Surrogate-model predictions

Crystal  Method  Remark  Work of separation [J/m²]
cubic Au (100)/orthorhombic TcP3 (100) interface  surrogate r²SCAN+rVV10  this method failed a lab check: work of separation  2